Estimates, from a fitted model

For each compound: ML-estimated bandgap [eV]; ML-estimated formation energy [eV/atom]; ML-estimated thermal conductivity κ [W/(m K)]; ML-estimated incompressibility [GPa]; ML-estimated highest Γ-point phonon frequency [cm⁻¹]
TbS66: 2.52 -0.08 2.01 9.7 510
KB5CaO9: 4.85 -2.8 3.23 42.8 1500
Ga0.01Ba1.99MnAg1.86Se2O2: 1.22 -1.7 1.20 60 400
Pt0.1938Ge0.7752Ga0.026Al0.005O2: 3.33 -1.7 7.3 146 910
EuCsO2 (P63/mmc, No. 194): 3.40 -2.7 2.43 71 450
Ta0.9Co0.1O2: 1.25 -2.9 2.69 214 830
CaSnS3: 1.77 -1.3 1.25 57 340
La2CoSiO6: 2.67 -3.2 3.09 158 830
Ag6NClO5 (F-43m, No. 216): 2.08 -0.24 0.66 56 990
BaAl2Se2S2: 4.42 -1.7 1.47 34.5 500
SmClGeN2: 3.13 -1.3 3.66 85 830
LiEu2Si4O10F: 3.67 -3.3 2.30 87 1100
Li0.402Na0.268CoO2 (R-3m): 1.30 -1.5 5.8 111 700
C0.98N0.02: 3.52 0.01 457 243 1600
Cs1.6K0.4DyCu3Te4: 1.22 -0.9 0.65 28.2 200
Rb0.7Cs0.3LaS2 (R-3m, No. 166): 3.76 -2.1 1.68 38.2 250